Predictions of a model fitted to DFT for real and hypothetical materials (not first-principles results)

When Te and Ge on each other's sites in Rb2GeTe5 (I4/mcm) (charge: 0) is calculated with ML-r²SCAN+rVV10, the energy to exchange two nearby atoms is 1.9 eV.
When interstitial O in C10H11N3O2 (P-1, #2) (growth conditions most conducive to defect formation) is calculated with ML-r²SCAN with HSE06 band edges (remark: further charges may be stable), the formation energy with Fermi level in mid gap is 1.6 eV.
We ran ML-hybrid DFT (HSE06) on a neutral vacant O site in Na2SiO3 (Cmc21, #36) (O-rich regime) and found that its defect formation energy is 5.8 eV.
When Ru5AgZn4 (P4/mmm, #123) is calculated with ML-hybrid DFT (HSE06), the estimated band gap is 0.0 eV.
When TaNbSi2Sb3 (Amm2, #38) is calculated with ML-DFT (r2SCAN), the shear modulus is 86 GPa.
We ran ML-r²SCAN+U on Gd2Ni2O7 (Imma, #74) and found that its energy of formation is -2.1 eV per atom.
When the junction between Al0.1875In0.8125As and Hg0.5Zn0.1875Cd0.3125Se, coherently strained to (001)-oriented Zn0.5Cd0.5Se is calculated with ML-HSE06 + spin-orbit coupling (remark: this method failed a lab check), the hole barrier from the first layer into the second is 0.4 eV.
When Ba8Zn8Ga7Ag16Mo (I-4m2) is calculated with ML-DFT (r2SCAN), the plasma frequency is 2.6 eV.
We ran ML-DFT (r2SCAN) on an amorphous SiO2/HfO2 gate stack with 75% Sr–25% B oxide dipole layer (remark: a learned potential made the glass; this method failed a lab check; the HfO2 is largely crystalline) and found that its threshold shift is -0.99 V.
When Si and Ca on each other's sites in ScCa3Si4 (P63/m, #176) (charge: 0) is calculated with ML-DFT (r2SCAN), the energy to exchange two nearby atoms is 3.5 eV.
We ran ML-DFT (r2SCAN) on the (10-11) facet of TiRuGe (P-62m, #189) and found that its surface energy is 2.1 J/m².
When La3Zr12O10 (P63, #173) is calculated with ML-DFT (r2SCAN), the energy of formation is -2.4 eV per atom.
When Co2O (I-4m2, #119) is calculated with ML-DFT (r2SCAN), the estimated band gap is 0.0 eV.
When Cr3SnGe2Te3Se16O8 (P-1) is calculated with ML-DFT (r2SCAN), the electronic permittivity by r2SCAN is 7.2.
We ran ML-DFT (r2SCAN) on Ca3SiO4Br2 (P-1, #2) and found that its energy of formation is -3.0 eV per atom.
We ran ML-DFT (r2SCAN) on the (102) facet of LiPaPd6 (P4/mmm, #123) and found that its work function is 4.1 eV.
We ran ML-DFT (r2SCAN) on a-Y26.8Zn13.4Ca3O56.7 (remark: a learned potential made the glass) and found that its static dielectric constant is 17.
We ran ML-DFT (r2SCAN) on Mo5Al2Mg (I4/mmm, #139) and found that its estimated band gap is 0.0 eV.
We ran ML-r²SCAN+rVV10 with HSE06 band edges on wurtzite-type BeO(10−10) with a Nb(110) overlayer and found that its electron barrier is 4.8 eV.
We ran ML-DFT (r2SCAN) on BaScInTeO6 (P63/mmc, #194) and found that its mean electron mass is 0.8 electron masses.
When the (113) facet of Fe4ZnCu (P4/mmm, #123) is calculated with ML-DFT (r2SCAN), the surface energy is 2.1 J/m².
When GdPOS3 (P21/m, #11) is calculated with ML-r²SCAN+rVV10, the hole mass is 1.4 m_e.
When In2SbP (I-42d, #122) is calculated with ML-DFT (r2SCAN), the mean lattice thermal conductivity with one isotope of each element at 300 K by the Boltzmann equation in r2SCAN is 15 W/(m K).
When MgMo3F20 (P-3, #147) is calculated with ML-r²SCAN+U, the mean electron mass is 27 electron masses.
We ran ML-r²SCAN+rVV10 on Al-ended 211 MAX-type Ti2AlN(0001) with an Ir(111) overlayer (remark: this method failed a lab check) and found that its work of separation is 5.0 J/m².
We ran ML-r²SCAN+rVV10 with HSE06 band edges on a cubic C(110)/cubic BaSnO3(110) heterostructure and found that its valence offset (film less substrate) is 1.5 eV.
We ran ML-HSE06 + spin-orbit coupling on the junction between Al0.9375In0.0625As and In0.375Al0.625As0.875Sb0.125, coherently strained to (001)-oriented In0.5625Ga0.4375As0.8125Sb0.1875 (remark: this method failed a lab check) and found that its hole barrier from the first layer into the second is -0.2 eV.
We ran ML-r²SCAN+rVV10 with HSE06 band edges on I-42d CuAlS2(103) on P2/c InTaO4(010) and found that its valence offset (film less substrate) is 2.6 eV.
When the junction between Al0.6875Ga0.3125As0.5P0.5 and InP0.875As0.125, coherently strained to (001)-oriented InP is calculated with ML-HSE06 + spin-orbit coupling (remark: this method failed a lab check), the electron barrier from the first layer into the second is -0.3 eV.
We ran ML-r²SCAN+rVV10 on Mo(110) on TaN-ended Ta2N(11−21) (ε-Fe2N structure) (remark: this method failed a lab check) and found that its work of separation is 4.7 J/m².
When Ag7Cr4O16 (R-3m, #166) is calculated with ML-DFT (r2SCAN), the estimated band gap is 0.0 eV.
When Sn substituting for N in C18H12N2O2 (P-1, #2) is calculated with ML-hybrid DFT (HSE06) (remark: further charges may be stable), the transition level above valence band (+1/0) is 1.0 eV.